ML estimates for possibly hypothetical materials (not first-principles results).

ML-r2SCAN+U run on Mn4Al2S6O25 (P-3) finished: D_calc = 3.26 g/cm^3
ML-r2SCAN+rVV10 run on Cu4Ni2BiSb2Te6Se3 (P-6) finished: DFT+SOC formation energy = -0.14 eV/atom
ML-r2SCAN+rVV10 run on Ca3InBi2C (calcium indium bismuth carbide) (Immm) finished: B = 45 GPa
ML-r2SCAN+rVV10 with HSE06 band edges run on tetragonal AgAuF4 (100)/cubic SrN2O6 (100) heterojunction finished: Ec(film) - Ec(substrate) = -2.18 eV